To the reader: each result here is what a machine-learned model estimates the named functional would give, not a calculation or measurement. Some random noise has been added.

We report the estimated HSE06 binding energy (energy released when two neutral defects form a neutral pair) for a defect pair in Ge with In at a site normally held by Ge next to substitutional Ti as -0.11 eV.
The value we adopt for the estimated HSE06 attachment energy (one extra neutral interstitial joining a neutral cluster, positive if bound) of an extra Fe atom between lattice sites bound to a dopant-vacancy complex of composition PV in Ge is 3.6 eV.
Method: estimated HSE06; property: attachment energy (one extra neutral interstitial joining a neutral cluster, positive if bound); structure: silicon containing one Cu atom in an interstitial position attached to the vacancy-centred Bi2V cluster; value: 2.66 eV.
We consider SiGe (F-43m) containing the Fe-on-Si substitution and Sc at a site normally held by Si as nearest neighbours, for which the estimated HSE06 binding energy (drop in energy from two distant neutral defects to one neutral pair) is 0.6 eV.
Within estimated HSE06, the defect binding energy (pair and separate parts all uncharged, positive means bound) for substitutional Sb paired with Al on a host lattice site at nearest-neighbour distance in silicon comes to about 2.2 eV.
For reference, the estimated HSE06 pair binding energy for the nearest-neighbour pair of the W_i defect and Cr at an interstitial site in Si (remark: all defects neutral) is 1.1 eV.
